Estimates from a network trained on simulations for known or invented materials

Task: estimate the ML model of the study of adsorption in HSE06 (starting from r²SCAN's structures) result for a (111) slab of Pt3Nb (Pm-3m, No. 221).
Answer: HSE06 adsorption energy of O -0.62 eV

Task: estimate the ML-r²SCAN+rVV10 with HSE06 band edges result for CuZn(110) on ZnAl2O4(001) (spinel structure).
Answer: Schottky barrier height for electrons 2.65 eV

Q: What does ML-r²SCAN+rVV10 give for TaLiRb2Se4 (R3, No. 146)?
A: The bulk elastic modulus is 16.8 GPa.

Q: What does ML-r²SCAN with HSE06's shift give for amorphous Nb54Ti32Hf8Si6 oxide (remark: a learned potential made the glass; this method failed a lab check)?
A: The predicted E_Tauc is 4.16 eV.

Task: estimate the ML-DFT-r2SCAN result for an amorphous SiO2/HfO2 stack with an oxide layer whose cations are 75% aluminum and 25% tin (remark: a learned potential made the glass; this method failed a lab check; the HfO2 is largely crystalline).
Answer: Vth shift 0.088 V

Q: What does ML-r²SCAN with HSE06 band edges give for a Se vacancy (V_Se) in Ag2Bi2O2TeSe (P4mm, No. 99) (remark: further charges may be stable)?
A: The acceptor ionization energy (0/−) is 0.69 eV.

Task: estimate the ML-DFT-r2SCAN result for Cr46P9C3 (Fm-3m).
Answer: rigidity modulus 129 GPa

Q: What does ML-DFT-r2SCAN give for an amorphous SiO2/HfO2 stack with an oxide layer whose cations are 75% carbon and 25% aluminum (remark: a learned potential made the glass; this method failed a lab check; the HfO2 is largely crystalline)?
A: The Vth shift is -0.359 V.

Task: estimate the ML-DFT-r2SCAN result for SnFe12TmAs7 (R3m, No. 160) (remark: 4f levels left out).
Answer: predicted band-gap energy 0.00 eV

Q: What does ML-r²SCAN+rVV10 with HSE06 band edges give for an orthorhombic CsCuO(110)/tetragonal bismuth oxyselenide (101) heterostructure?
A: The hole barrier from CsCuO into Bi2O2Se is 0.57 eV.

Q: What does ML-DFT-r2SCAN give for Li10P2SeS7F4 (P2_12_12_1, No. 19)?
A: The ΔHf is -1.76 eV atom⁻¹.

Task: estimate the ML-HSE06 with spin–orbit coupling result for the InxAl1−xP (x = 0.1875)/In0.0625Al0.4375Ga0.5As0.5P0.5 interface, pseudomorphic on GaAs(001) (remark: this method failed a lab check).
Answer: hole barrier from In0.1875Al0.8125P into In0.0625Al0.4375Ga0.5As0.5P0.5 -0.43 eV